Estimated by a model fitted to DFT

m-HfO2, Si on Hf's site next to interstitial Mn by estimated HSE06 (remark: shallow levels aren't counted) -> ε(+1/0) measured down from the conduction band edge 2.03 eV